# Machine-learning estimates

Task: estimate the ML model of a dielectric-dependent hybrid+SOC result for BaSnO3/NaSbO3 on LaLu0.75Y0.25O3(001) (remark: this method failed a lab check).
Answer: conduction band offset of NaSbO3 with respect to BaSnO3 -0.6 eV

Task: estimate the ML model of a learned potential result for amorphous As81La19 oxynitride with 16% N.
Answer: density 4.5 g cm⁻³

Q: What does ML-r²SCAN give for MnPd14Ag in P4/mmm?
A: The shear modulus is 53 GPa.

Q: What does ML-r²SCAN give for the (110) surface of BTe in Fm-3m?
A: The workfunction is 4.6 eV.

Q: What does ML-r2SCAN+rVV10 give for a-Mg21Si14.7P4O60.3 (remark: a learned potential made the glass)?
A: The Young's modulus of elasticity is 94 GPa.

Q: What does ML-r²SCAN give for a-La24.3Si7.5Hf5.6O62.6 (remark: a learned potential made the glass)?
A: The total dielectric constant (electronic + ionic) is 20.

Q: What does ML-r2SCAN+rVV10 give for HfGaBi (100) in F-43m?
A: The workfunction is 4.1 eV.

Task: estimate the ML-r²SCAN result for a-Nb26.3Ba3.9O69.7 (remark: a learned potential made the glass).
Answer: total dielectric constant (electronic + ionic) 22

Q: What does ML-r²SCAN give for AlSi6N9 in P21?
A: The hole effective mass mh* is 2.2 m_e.

Q: What does ML-r²SCAN give for tellurium in copper at 650 K?
A: The grain boundary segregation free energy is -0.9 eV.

Q: What does ML-r²SCAN give for Ca at infinite dilution in fcc Au?
A: The heat of solution with respect to the pure elemental solute is -2.1 eV.

Task: estimate the ML model of a dielectric-dependent hybrid+SOC result for a β-(AlxGa1−x)2O3 (x = 0.25)/β-AlInxGa1−xO3 (x = 0.5) heterostructure, pseudomorphic on β-In0.25Ga1.75O3(010) (remark: this method failed a lab check).
Answer: conduction band offset of β-AlIn0.5Ga0.5O3 with respect to β-Al0.5Ga1.5O3 -0.3 eV

Q: What does ML-r2SCAN+rVV10 give for AgMg(110) on TiO2(101) (anatase structure) (remark: this method failed a lab check)?
A: The interfacial cleavage energy is 1.1 J m-2.

Q: What does ML-RPBE give for GdCu3Hf2 (151) in Cmmm?
A: The E_ads(C) from RPBE is 1.0 eV.

Q: What does ML-HSE06 give for Ni3Sb4O6Cl6 (110) in I-43m (from the bulk band edges)?
A: The ionisation energy is 7.4 eV.

Q: What does an ML model of the study of a defect (r2SCAN+rVV10, against HSE06's band edges, with one trapped carrier's self-interaction removed) give for chlorine on the sulfur site in Mg2HgZn2S5 in C2 (remark: further charges may be stable)?
A: The E_f(defect) at EF = (EV + EC)/2 for the most favorable chemical potentials is 0.5 eV.

Task: estimate the ML-r²SCAN result for zinc in silver at 600 K.
Answer: grain boundary segregation free energy -0.1 eV

Task: estimate the ML-r²SCAN result for ZrGa4C4 in P-3m1.
Answer: room-temperature resistivity 74 μΩ cm

Task: estimate the ML-r²SCAN result for Sr2YGaS5 in Cmc21.
Answer: εs 13

Q: What does ML-r2SCAN+rVV10 give for NiB12H12 in C2/c?
A: The shear modulus is 7 GPa.

Q: What does ML-r²SCAN give for yttrium in copper at 400 K?
A: The grain boundary segregation free energy is -1.5 eV.

Q: What does ML-r2SCAN+rVV10 give for monolayer PtTe2 on CoSi2(110)?
A: The ideal work of separation (unrelaxed) is 1.2 J m-2.

Q: What does ML-r2SCAN+rVV10 give for trinickel phosphide (110) on a SrHg(100) substrate (remark: this method failed a lab check)?
A: The work of separation (WoS) is 2.0 J m-2.

Task: estimate the ML-r2SCAN+D3 result for amorphous Ge24Te56Se20 (remark: a learned potential made the glass).
Answer: per-atom formation energy 0.0 eV per atom